Rough figures, taken from calculations and perturbed at random

| crystal | symmetry | case | theory | remark | result |
|---|---|---|---|---|---|
| cubic diamond (C) | - | Cᵢ–Cᵢ complex | approximate HSE06 | - | (0/+1) charge transition level above the VBM 0.89 eV |
| zinc-blende GaAs | F-43m | O on As's site next to O on As's site | approximate HSE06 | the host may rearrange around O_As–O_As(0) | E_bind for neutral pair from neutral constituents (energy cost of separating the pair) 1.56 eV |
| monoclinic HfO₂ | - | N_O–Liᵢ complex | approximate HSE06 | - | E_bind for N_O⁻¹ + Liᵢ⁺¹ → (N_O-Liᵢ)⁰ (energy cost of separating the pair) 0.28 eV |
| α-quartz GeO₂ | P3₁21, trigonal | F_O–F_O complex | approximate HSE06 | - | E_bind for E_F at the CBM (energy cost of separating the pair) -0.47 eV |
| trigonal La₂O₃ | P-3m1, trigonal | boron hopping between interstitial positions, hexagonal, q = -1, unpaired electrons: 2 | approximate r²SCAN | If the spin changes on the way, to 0 unpaired electrons, the barrier in r2SCAN could be as low as 1.32 eV; If the spin changes on the way, to 0 unpaired electrons, the barrier in HSE06 could be as low as 1.39 eV | migration barrier in the (0 0 1) plane 1.59 eV |
| wurtzite GaN | P63mc | interstitial H next to interstitial N | approximate HSE06 | - | E_bind for Hᵢ⁺¹ + Nᵢ⁺¹ → (Hᵢ-Nᵢ)⁺² (energy cost of separating the pair) -0.25 eV |
| 4H-SiC | - | Nᵢ–Nᵢ complex | approximate HSE06 | N_i can rearrange into a lower defect | E_bind for neutral pair from neutral constituents (energy cost of separating the pair) 2.11 eV |
| α-Al₂O₃ | R-3c, rhombohedral | C_Al–La_Al complex | approximate HSE06 | C_Al–La_Al(-5) can rearrange into a lower defect; C_Al–La_Al(-5) has rearranged away from the named sites; the host may rearrange around C_Al–La_Al(-5); C_Al–La_Al(-5) may not be converged; the host may rearrange around C_Al(-3) | E_bind for C_Al⁻³ + La_Al⁰ + 2 e⁻ → (C_Al-La_Al)⁻⁵ (energy cost of separating the pair) 4.11 eV |
| monoclinic ZrO₂ | - | Nb_Zr–Sc_Zr complex | approximate HSE06 | - | (−2/−1) charge transition level above the VBM 4.98 eV |
| monoclinic ZrHfO₄ | Pc, monoclinic | Vac_Hf–Hᵢ complex, ordered alloy | approximate HSE06 | the host may rearrange around v_Hf–H_i(0); v_Hf(0) can rearrange into a lower defect; the host may rearrange around v_Hf(0); v_Hf can rearrange into a lower defect | E_bind for neutral pair from neutral constituents (energy cost of separating the pair) 4.93 eV |
| hafnon (HfSiO₄) | - | La_Hf–N_O complex | approximate HSE06 | - | (−2/−1) charge transition level above the VBM 2.4 eV |
| 2H-MoS2 | P63/mmc | F on S's site next to F on S's site | approximate HSE06 | - | (−1/0) charge transition level above the VBM 1.33 eV |